# Output of a DFT surrogate for possibly hypothetical materials (not simulated directly)

Task: estimate the ML-r²SCAN with HSE06's shift result for amorphous 50.5In₂O₃-40Y₂O₃-9.5PbO (mol%) (remark: a learned potential made the glass; this method failed a lab check).
Answer: predicted E_Tauc 2.97 eV

Q: What does ML-r²SCAN with HSE06's shift give for amorphous Mo oxynitride with 50% N (remark: a learned potential made the glass; this method failed a lab check)?
A: The predicted E_Tauc is 2.81 eV.

Task: estimate the ML-r²SCAN with HSE06's shift result for amorphous Sb₂₁S₁₃Se₆₂Te₄ (remark: a learned potential made the glass; this method failed a lab check).
Answer: predicted E_Tauc 1.20 eV

Q: What does ML-r²SCAN with HSE06's shift give for amorphous As₃₆Si₁₃Se₅₁ (remark: a learned potential made the glass; this method failed a lab check)?
A: The predicted E_Tauc is 1.70 eV.

Q: What does ML-r²SCAN with HSE06's shift give for amorphous 25Nb₂O₅-40SiO₂-18.7ZrO₂-16.2SrO (mol%) (remark: a learned potential made the glass; this method failed a lab check)?
A: The predicted E_Tauc is 4.55 eV.

Task: estimate the ML-r²SCAN with HSE06's shift result for amorphous Ge₃₄Te₅₃S₁₃ (remark: a learned potential made the glass; this method failed a lab check).
Answer: predicted E_Tauc 0.58 eV

Task: estimate the ML-r²SCAN with HSE06's shift result for amorphous 66SiO₂·34TeO₂ (remark: a learned potential made the glass; this method failed a lab check).
Answer: predicted E_Tauc 4.01 eV

Task: estimate the ML-r²SCAN with HSE06's shift result for amorphous Sb₄₇Te₃₆Se₁₇ (remark: a learned potential made the glass; this method failed a lab check).
Answer: predicted E_Tauc 0.64 eV

Q: What does ML-r²SCAN with HSE06's shift give for amorphous Zr₀.₅₁La₀.₂₇Hf₀.₂₂O₁.₅₉₉N₀.₁₇₈ (remark: a learned potential made the glass; this method failed a lab check)?
A: The predicted E_Tauc is 4.04 eV.

Task: estimate the ML-r²SCAN with HSE06's shift result for amorphous Hf₀.₇₅B₀.₂₅O₁.₇₁₁N₀.₁₀₉ (remark: a learned potential made the glass; this method failed a lab check).
Answer: predicted E_Tauc 4.87 eV

Q: What does ML-r²SCAN with HSE06's shift give for amorphous 65.8SiO₂-20.8Y₂O₃-13.4Al₂O₃ (mol%) (remark: a learned potential made the glass; this method failed a lab check)?
A: The predicted E_Tauc is 6.42 eV.

Task: estimate the ML-r²SCAN with HSE06's shift result for amorphous La57Al23Hf20 oxide (remark: a learned potential made the glass; this method failed a lab check).
Answer: predicted E_Tauc 5.44 eV

Task: estimate the ML-r²SCAN with HSE06's shift result for amorphous Hf73Ti24Ta3 oxide (remark: a learned potential made the glass; this method failed a lab check).
Answer: predicted E_Tauc 4.31 eV

Task: estimate the ML-r²SCAN with HSE06's shift result for amorphous Ge₁₀Sb₅Te₇₁As₁₄ (remark: a learned potential made the glass; this method failed a lab check).
Answer: predicted E_Tauc 0.60 eV

Q: What does ML-r²SCAN with HSE06's shift give for amorphous Ge₂₇As₃₄Sb₂Te₃₇ (remark: a learned potential made the glass; this method failed a lab check)?
A: The predicted E_Tauc is 0.57 eV.

Q: What does ML-r²SCAN with HSE06's shift give for amorphous Sb₁₈Ge₃₀Se₂₇O₂₅ (remark: a learned potential made the glass; this method failed a lab check)?
A: The predicted E_Tauc is 1.32 eV.

Task: estimate the ML-r²SCAN with HSE06's shift result for amorphous Ge₇Sb₉Se₈₄ (remark: a learned potential made the glass; this method failed a lab check).
Answer: predicted E_Tauc 1.44 eV

Task: estimate the ML-r²SCAN with HSE06's shift result for amorphous Ge₂₅Ga₃₂Te₄₃ (remark: a learned potential made the glass; this method failed a lab check).
Answer: predicted E_Tauc 0.77 eV

Task: estimate the ML-r²SCAN with HSE06's shift result for amorphous 38.1In₂O₃-31.4Al₂O₃-30.5SnO₂ (mol%) (remark: a learned potential made the glass; this method failed a lab check).
Answer: predicted E_Tauc 2.80 eV

Task: estimate the ML-r²SCAN with HSE06's shift result for amorphous Ge₁₆Te₇₅S₉ (remark: a learned potential made the glass; this method failed a lab check).
Answer: predicted E_Tauc 0.65 eV

Q: What does ML-r²SCAN with HSE06's shift give for amorphous Ge₆₂S₃₈ (remark: a learned potential made the glass; this method failed a lab check)?
A: The predicted E_Tauc is 0.58 eV.

Task: estimate the ML-r²SCAN with HSE06's shift result for amorphous 71.8SiO₂-14.7P₂O₅-13.5Ta₂O₅ (mol%) (remark: a learned potential made the glass; this method failed a lab check).
Answer: predicted E_Tauc 5.25 eV

Task: estimate the ML-r²SCAN with HSE06's shift result for amorphous 57.8HfO₂-11.4Ta₂O₅-21.7ZrO₂-9Al₂O₃ (mol%) (remark: a learned potential made the glass; this method failed a lab check).
Answer: predicted E_Tauc 5.00 eV

Task: estimate the ML-r²SCAN with HSE06's shift result for amorphous Ba₂₀Sb₅Ga₇₅ (remark: a learned potential made the glass; this method failed a lab check).
Answer: predicted E_Tauc 1.49 eV